Surrogate-model predictions

We ran ML-predicted HSE06 hybrid DFT on a complex of a Mg-on-Si substitution and Na at an interstitial site in zircon (ZrSiO4) and found that its complex binding energy for neutral defects (positive if bound) is 5.58 eV.

We ran ML-HSE06 hybrid DFT on Mg on C's site next to interstitial Na in C (Fd-3m) (remark: shallow levels aren't counted) and found that its (0/−) level relative to the valence band maximum is 2.24 eV.

When a complex of an As-on-In substitution and the O self-interstitial in bixbyite indium oxide (No. 206) is calculated with surrogate HSE06 hybrid DFT, the complex binding energy for Fermi energy at the conduction band edge (positive if bound) is 1.61 eV.

We ran surrogate HSE06 hybrid DFT on Se on O's site next to interstitial O in alpha-Al2O3 (R-3c) and found that its complex binding energy for (Se_O–O_i)^2+ from Se_O^2+ + O_i^0 (positive if bound) is 1.54 eV.

When a complex of a Si-on-Ga substitution and Cu at an interstitial site in gallium antimonide is calculated with estimated HSE06 hybrid DFT, the complex binding energy for (Si_Ga–Cu_i)^2+ from Si_Ga^+ + Cu_i^+ (positive if bound) is -0.21 eV.

When a complex of an Al-on-Mg substitution and N at an interstitial site in magnesium oxide is calculated with estimated HSE06 hybrid DFT (remark: shallow levels aren't counted), the (2+/+) level relative to the valence band maximum is 1.79 eV.

When As on Ge's site next to interstitial O in zinc-blende SiGe (F-43m) (an ordered alloy) is calculated with estimated HSE06 hybrid DFT (remark: shallow levels aren't counted), the (+/−) level relative to the valence band maximum is 1.09 eV.

We ran ML-HSE06 hybrid DFT on a complex of an Y-on-Hf substitution and Ni at an interstitial site in m-hafnium oxide (remark: shallow levels aren't counted) and found that its (+/0) level's depth below the conduction band minimum is 3.2 eV.

When a complex of a Na-on-Zn substitution and an Y-on-Zn substitution in zinc oxide is calculated with ML-HSE06 hybrid DFT, the complex binding energy for neutral defects (positive if bound) is 3.03 eV.

We ran surrogate HSE06 hybrid DFT on a complex of H at an interstitial site and K at an interstitial site in 2H-tungsten diselenide and found that its complex binding energy for (H_i–K_i)^2+ from H_i^+ + K_i^+ (positive if bound) is -0.3 eV.

When Se on O's site next to a vacancy of O in alpha-quartz SiO2 (P3221) is calculated with estimated HSE06 hybrid DFT (remark: shallow levels aren't counted), the (2+/0) level relative to the valence band maximum is 2.69 eV.

When a complex of a C monovacancy and Fe at an interstitial site in 4H-silicon carbide is calculated with ML-HSE06 hybrid DFT, the complex binding energy for neutral defects (positive if bound) is 2.86 eV.

We ran ML-HSE06 hybrid DFT on a complex of a Ba-on-Ga substitution and a S-on-O substitution in monoclinic gallium oxide (remark: shallow levels aren't counted) and found that its (+/−) level relative to the valence band maximum is 2.24 eV.

We ran estimated HSE06 hybrid DFT on Ta on Sn's site next to interstitial Mn in rutile SnO2 (P42/mnm) and found that its complex binding energy for (Ta_Sn–Mn_i)^4+ from Ta_Sn^+ + Mn_i^3+ (positive if bound) is -0.9 eV.

We ran ML-HSE06 hybrid DFT on a complex of a C-on-S substitution and Cu at an interstitial site in 2H-tungsten disulfide (No. 194) and found that its complex binding energy for (C_S–Cu_i)^- from C_S^- + Cu_i^0 (positive if bound) is 2.16 eV.

We ran estimated HSE06 hybrid DFT on a complex of K at an interstitial site and Li at an interstitial site in β-silicon nitride (No. 176) and found that its complex binding energy for (K_i–Li_i)^2- from K_i^- + Li_i^- (positive if bound) is 0.21 eV.

We ran surrogate HSE06 hybrid DFT on O on S's site next to Zn on Mo's site in 2H-MoS2 (P63/mmc) (remark: shallow levels aren't counted) and found that its (2−/3−) level relative to the valence band maximum is 1.15 eV.

We ran ML-HSE06 hybrid DFT on a complex of a Cd-on-Si substitution and a N-on-O antisite defect in sinoite (disilicon dinitride oxide) (remark: shallow levels aren't counted) and found that its (0/−) level relative to the valence band maximum is 1.7 eV.

When a complex of a Ca-on-Ga substitution and a Ni-on-Ga substitution in gallium nitride is calculated with ML-predicted HSE06 hybrid DFT (remark: shallow levels aren't counted), the (−/2−) level's depth below the conduction band minimum is 1.62 eV.

When V_Ge-mediated Mn_Ge diffusion in germanium (1+ charge state) is calculated with ML-estimated HSE06 hybrid DFT, the migration barrier is 1.05 eV.

We ran surrogate HSE06 hybrid DFT on a complex of an O-on-Zr antisite defect and a Ta-on-Zr substitution in HZO (No. 7) (an ordered alloy) (remark: shallow levels aren't counted) and found that its (3+/2+) level relative to the valence band maximum is 1.14 eV.

When a complex of a Mg-on-Zn substitution and a Mn-on-Ga substitution in IGZO (No. 10) (an ordered alloy) is calculated with ML-HSE06 hybrid DFT, the complex binding energy for (Mg_Zn–Mn_Ga)^2+ from Mg_Zn^0 + Mn_Ga^2+ (positive if bound) is 0.03 eV.

We ran surrogate HSE06 hybrid DFT on a complex of a Mg-on-Ge substitution and a Mn-on-Ge substitution in tetragonal germanium dioxide and found that its complex binding energy for (Mg_Ge–Mn_Ge)^2+ from Mg_Ge^0 + Mn_Ge^2+ (positive if bound) is 0.75 eV.

We ran surrogate r2SCAN meta-GGA on V_Ti-mediated Fe_Ti diffusion in titanium dioxide (No. 136) (rutile, 5- charge state) and found that its migration barrier is 1.8 eV.